Estimated by a model fitted to DFT

{"compound": "film of cubic Na(111) on trigonal TiSe2(0001)", "method": "ML-r2SCAN+rVV10", "ideal work of separation [J/m^2]": 1.3}
{"compound": "film of rhombohedral KLaTe2(01-12) on orthorhombic SrCaSi(001)", "method": "ML-r2SCAN+rVV10", "ideal work of separation [J/m^2]": 0.7}
{"compound": "Imm2 Cu2SnTe3(010) on P21/c Co2Al9(101)", "method": "ML-r2SCAN+rVV10", "ideal work of separation [J/m^2]": 1.6}
{"compound": "film of tetragonal NbAs(001) on orthorhombic Rb2S3(010)", "method": "ML-r2SCAN+rVV10", "remark": "this method failed a lab check: work of separation", "ideal work of separation [J/m^2]": 3}